A fitted model's guesses for known or invented materials (not simulated directly):

Crystal & Method & Remark & W$_{sep}$ [J/m²] \\
\hline
matlockite-structured LaOCl (001) covered by CuPd (110) & ML-r²SCAN+rVV10 & this method failed a lab check & 0.6 \\
TiSi-terminated Mn5Si3-structured Ti$_5$Si$_3$ (0001) covered by Cr (110) & ML-r²SCAN+rVV10 & this method failed a lab check & 3.7 \\
δ-MoN-structured MoN (0001) covered by Ba (110) & ML-r²SCAN+rVV10 & this method failed a lab check & 2.5 \\
Nb-terminated 211 MAX-structured Nb$_2$AlC (0001) covered by Ag (111) & ML-r²SCAN+rVV10 & this method failed a lab check & 3.3 \\
MoSi-terminated A15-structured Mo$_3$Si (001) covered by RuAl (110) & ML-r²SCAN+rVV10 & this method failed a lab check & 4.2 \\
BaO-terminated cubic perovskite-structured BaTiO$_3$ (001) covered by Pb (001) & ML-r²SCAN+rVV10 & this method failed a lab check & 0.4 \\
rock salt-structured CaO (110) covered by CuAu (101) & ML-r²SCAN+rVV10 & this method failed a lab check & 1.4 \\
ThH2-structured Pt$_2$Si (100) covered by TiN (001) & ML-r²SCAN+rVV10 & this method failed a lab check & 2.0 \\
orthorhombic perovskite-structured LaInO$_3$ (010) covered by Tl (0001) & ML-r²SCAN+rVV10 & this method failed a lab check & 1.6 \\
Al-terminated γ-LiAlO2-structured LiAlO$_2$ (101) covered by Pd (001) & ML-r²SCAN+rVV10 & this method failed a lab check & 1.5 \\
C-terminated antiperovskite-structured Ti$_3$AlC (001) covered by Pb (111) & ML-r²SCAN+rVV10 & this method failed a lab check & 1.5 \\
CuAu(101) on Mo-ended Mo3Si(001) (A15 structure) & ML-r²SCAN+rVV10 & this method failed a lab check & 3.1 \\